Estimates, from a fitted model

For each compound: ML-estimated refractive index; ML-estimated band gap energy [eV]; ML-estimated heat of formation [eV/atom]; ML-estimated highest Raman-active frequency [cm⁻¹]
Na4SrIr2Br14 | 1.8 1.58 -1.1 237
KPr(WO4)2 | 2.0 4.19 -2.7 925
Sr3Li12Al2O12 | 1.7 6.31 -2.6 744
TlMnBr3 [Pnma] | 2.1 3.48 -1.1 182
Ba3Al2(OH)12 | 1.6 5.71 -2.0 3310
Sr3Ti4Pb2S3O24 | 1.9 2.90 -2.4 1117
Ca5Fe2Ge3S2O20 | 1.7 3.11 -2.4 1035
Al2CaGe2O8 | 1.6 5.79 -2.8 946
CuH12I4N2O2 [P4_2/mnm] | 1.8 2.23 -0.57 3017
(CH4)2PdBr4 | 1.8 2.47 -0.36 3104
Mg0.056Hf0.056Al0.888N0.75As0.25 | 2.5 2.92 -1.3 765
RbNiCl2.95F0.05 | 1.7 3.41 -1.6 337
KSeH3O5 | 1.5 5.38 -1.2 2378
BaScH2O2F3 | 1.6 6.40 -3.1 2028
LiPbF3 | 1.8 5.32 -2.7 421
InO3Tm | 2.0 3.75 -3.0 633
LiAlTl4S4 | 2.8 2.02 -0.74 502
RbBrCl2 | 1.7 2.90 -1.2 323
NaCo0.94Ni0.06Cl3 | 1.7 3.44 -1.5 329
CoPr(FeO3)2 | 2.4 1.48 -2.2 704
Gd2InI3Cl6 | 1.9 3.63 -1.9 285
Nd2NF4 | 1.8 3.63 -3.6 653
selenium hydride | 1.8 4.24 -0.06 3077
(OH4)2SnCl6 | 1.7 4.77 -0.9 2553